Ir2Si on InP(001) was studied in ML-DFT-r2SCAN, where its specific interface energy γi equals 0.77 J/m2. Within ML-DFT-r2SCAN, W deposited on GaP(110) is found to have a specific interface energy γi of 1.75 J/m2. Tl deposited on β-Ga2O3(001) was studied in ML-DFT-r2SCAN, where its specific interface energy γi equals 1.33 J/m2. Within ML-DFT-r2SCAN, VPd2 deposited on H-terminated diamond(110) is found to have a specific interface energy γi of 0.73 J/m2. Within ML-DFT-r2SCAN, LaCu2 deposited on Si(110), with Mg segregation is found to have a specific interface energy γi of -0.25 J/m2. Within ML-DFT-r2SCAN, TaN deposited on AlSb(001) is found to have a specific interface energy γi of -0.82 J/m2. Within ML-DFT-r2SCAN, α-FeSi2 deposited on ZnSe(110) is found to have a specific interface energy γi of 1.90 J/m2. MgAg deposited on O-terminated diamond(001) was studied in ML-DFT-r2SCAN, where its specific interface energy γi equals -4.43 J/m2. Within ML-DFT-r2SCAN, ScIn3 deposited on GaAs(110) is found to have a specific interface energy γi of 0.36 J/m2. Pd3Pb deposited on InAlP2(001) was studied in ML-DFT-r2SCAN, where its specific interface energy γi equals 0.24 J/m2. Ca2N on c-BN(001) was studied in ML-DFT-r2SCAN, where its specific interface energy γi equals 3.03 J/m2. ScNi2 deposited on Ge(110) was studied in ML-DFT-r2SCAN, where its specific interface energy γi equals 0.04 J/m2. Within ML-DFT-r2SCAN, RhBi2 on ZnO(000-1) is found to have a specific interface energy γi of 1.14 J/m2. Within ML-DFT-r2SCAN, HfGe2 deposited on GaN(000-1) is found to have a specific interface energy γi of 0.49 J/m2. MgCu2 deposited on diamond(110) was studied in ML-DFT-r2SCAN, where its specific interface energy γi equals 4.15 J/m2. ZrRu deposited on GaSb(001) was studied in ML-DFT-r2SCAN, where its specific interface energy γi equals 0.65 J/m2.